Rough figures, taken from calculations and perturbed at random

[approximate HSE06] α-Al2O3 in R-3c, C on O's site next to Zn on Al's site: (+2/+1) defect level above the top of the valence band = 2.85 eV
[approximate HSE06] o-hafnium oxide in No. 29, Al-on-Hf substitution (Al_Hf): (0/-1) defect level above the top of the valence band = 0.65 eV
[approximate HSE06] 4H-silicon carbide in No. 186, pair made of antisite Si on the C sublattice and a S-on-C substitution (Si_C–S_C): (+2/+1) defect level above the top of the valence band = 2.44 eV
[approximate HSE06] wurtzite GaN in P63mc, vacancy of Ga next to a vacancy of N: (-1/-2) defect level above the top of the valence band = 0.91 eV
[approximate HSE06] β-gallium oxide, pair made of interstitial Li and a N-on-O substitution (Li_i–N_O): (+2/+1) defect level above the top of the valence band = 1.2 eV
[approximate HSE06] ordered Hf0.5Zr0.5O2 in No. 7, pair made of a Sc-on-Hf substitution and a C-on-O substitution (Sc_Hf–C_O), ordered alloy (remark: the host may rearrange around C_O–Sc_Hf(+5); C_O–Sc_Hf(+5) may not be converged; the host may rearrange around C_O–Sc_Hf(+3)): (+5/+3) defect level above the top of the valence band = 2.7 eV
[approximate HSE06] h-BN in P63/mmc, O on N's site next to O on N's site: (+2/+1) defect level above the top of the valence band = 3.14 eV
[approximate HSE06] β-silicon nitride, pair made of a Hf-on-Si substitution and a B-on-Si substitution (Hf_Si–B_Si) (remark: some electrons of B_Si–Hf_Si(-2) may be the host's own; some electrons of B_Si–Hf_Si(-3) may be the host's own): (-2/-3) defect level above the top of the valence band = 5.25 eV